Machine-learning estimates, not calculations

[ML-HSE06] ferroelectric orthorhombic HfO2, Al on the Hf site neighboring a Hf vacancy: binding energy of the complex (energy cost of separating the pair) for Al_Hf^× + V_Hf^× -> (Al_Hf–V_Hf)^× = 1.16 eV